Note: every value here is a machine-learned estimate of the named method's result; none was calculated or measured. Some random noise has been added.

The estimated r2SCAN interface segregation energy (lowest-energy interface site minus semiconductor bulk site) for substitutional C at the interface of ZrGe (FeB type) on SiGe(110) (remark: an idealized interface) is -0.7 eV.
For a system consisting of an interface between NbN (rock salt) and Si(001) containing one vanadium atom in an interstitial position (remark: an idealized interface), the estimated r2SCAN interface segregation energy (lowest-energy interface site minus semiconductor bulk site) is -2.7 eV.
The short answer is that the estimated r2SCAN segregation energy per dopant atom for B on the Si sublattice at the interface between NbB2 and Si(110) (remark: an idealized interface) is -0.9 eV.
Checked the estimated r2SCAN interfacial dopant segregation energy for GdSi on Ge(110) with a substitutional Bi atom at the interface (remark: an idealized interface) and got -2.24 eV.
Result for an extra S atom between lattice sites at the boundary between SiGe(001) and a film of TiGe2 (remark: an idealized interface), estimated r2SCAN level, interface segregation energy (lowest-energy interface site minus semiconductor bulk site): -3.3 eV.
The predicted segregation energy per dopant atom for Nb5Si3 on Ge(111) with the Co interstitial at the interface (remark: an idealized interface), using estimated r2SCAN, is -2.4 eV.
Modelling interstitial Cl at the Ge(001) face beneath a layer of VNi2 (remark: an idealized interface) with estimated r2SCAN, one finds that the segregation energy (minimum dopant energy over interface sites minus its energy within the semiconductor) is -2.0 eV.
Estimated r2SCAN | an interstitial Nb atom sitting between the TiAl2 film and the Si(110) surface (remark: an idealized interface) | segregation energy (final minus initial energy as the dopant leaves the semiconductor interior for the best interface site) | -1.88 eV
Question: For In at a site normally held by Si sitting between the Ta2Si film and the SiGe(001) surface (remark: an idealized interface), what is the segregation energy (minimum dopant energy over interface sites minus its energy within the semiconductor) in estimated r2SCAN? Answer: -0.3 eV.
We report the estimated r2SCAN interface segregation energy for ScGe (CrB type) on Ge(111) with substitutional Te at the interface (remark: an idealized interface) as -2.1 eV.
With estimated r2SCAN, the interfacial dopant segregation energy for Y2Au (relaxed from COD 2018284) on Si(110) with the Li interstitial at the interface (remark: an idealized interface) is -0.14 eV.
When substitutional As on the Si site at the boundary between SiGe(110) and a film of WSi2 (remark: an idealized interface) is treated with estimated r2SCAN, the segregation energy (best interface site versus semiconductor bulk, negative values favour pile-up) is -1.3 eV.
